compound  symmetry  method  elastic tensor component C66 [GPa]
PbCoLi2S4  I-42m  ML-r²SCAN  25.8
GaInSc2  P4/mmm  ML-r²SCAN  53.0
Ca8LaYIn5Bi5  P4/mmm  ML-r²SCAN  30.3
Sn3Ga2Y  Cmmm  ML-r²SCAN  26.9
SrTe2  I4/mcm  ML-r2SCAN+rVV10  39.4
Ca5Si3HgTe3Se9  C2/m  ML-r2SCAN+rVV10  14.7
Ga4SbSe3  I4/mmm  ML-r2SCAN+rVV10  27.8
Y2Fe5Si6SnGe2  P1  ML-r²SCAN  80.0
Rh2LaCaAs2  P-4m2  ML-r²SCAN  39.2
GaIn3Sr4  Pmm2  ML-r²SCAN  29.1
LaSeAl2  Cmcm  ML-r²SCAN  37.9
orthorhombic Ni3As2O8  -  ML-r2SCAN+U  70.2
Ba2C  P4/mmm  ML-r²SCAN  9.8
Mn4RbCl9  I4_1/a  ML-r2SCAN+U+rVV10  13.1
Sr2GaSi  P21/m  ML-r²SCAN  34.2
La2AlGe2  C2/c  ML-r²SCAN  45.3
MgNb6NiS7O7  Cm  ML-r²SCAN  46.6
Al2ZnHf  P4/mmm  ML-r²SCAN  90.7
GaAcCaO4  Pnma  ML-r²SCAN  44.3
SnZrNi2  Pmm2  ML-r²SCAN  65.4
Fe5C4O  C2/m  ML-r²SCAN  106.6
CdC4N2H4I2  C2/m  ML-r2SCAN+rVV10  5.5
Si8Cu  I4/mmm  ML-r²SCAN  43.0
Ba2OSe  Pmn2_1  ML-r2SCAN+rVV10 and r2SCAN  21.7